Estimates, from a fitted model

For each compound: ML-estimated band gap [eV]; ML-estimated Debye temperature [K]; ML-estimated Young's modulus [gigapascals]
Nb3S2O4: 0.67, 380, 160
Ca0.5Cd0.5Br2: 4.88, 160, 25
CaPr2MgS5 (space group I4/mcm): 2.57, 310, 90
N1 O2 Pb1 Sb1: 1.87, 240, 90
Ba4 Cl4 Ge1 O4: 4.80, 240, 52
Ba8 Cd1 In4 P10: 1.10, 240, 64
Pb0.18Cd0.82I2: 2.87, 120, 21
N13 P6 Pr3: 3.97, 560, 200
Ba4 Ge3 S10: 3.01, 230, 42
Ba3Ag2Ge2Se8: 1.90, 190, 47
NaYbP2S5.98O0.02: 1.82, 230, 40
Cd1 Na2 S6 Si2: 3.26, 250, 35
CuGa0.69Cr0.31O2: 2.74, 450, 160
Zn0.7S0.6Ga0.4P0.3: 2.47, 340, 100
K0.3Rb0.7Sb2O6: 3.31, 380, 130
Cs3Nb9W0.05Te3.95O32: 3.34, 330, 110
MgIn1.97Fe0.03Se4: 1.84, 200, 41
C6 Cr1 S6: 2.52, 220, 18
Ta2CuPS10: 1.60, 220, 39
N2 Sr3: 0.99, 290, 69
Ag1.4Li0.6Ta4O11 (space group R-3c): 3.60, 350, 160
SrAl4Se7: 3.46, 240, 50
Cs1 H5 Lu1 O12 P3: 7.17, 310, 43
YInS1.5Se1.5: 1.93, 210, 49
Ba3SiP3H3Se8: 2.60, 190, 34
HfGe0.3Sn0.7S4: 1.93, 230, 52
rhombohedral Br3 Sc1 (space group R-3): 3.91, 170, 27
Be1 Ge2 Na4 Te6: 1.60, 170, 27
Ag1 S2 Tb1: 2.24, 230, 66
Ba6Ho14Bi4O33 (space group P-1): 3.29, 340, 150
LaPSe2O: 2.13, 220, 52
Bi2 Fe1 O6 W1: 1.46, 270, 110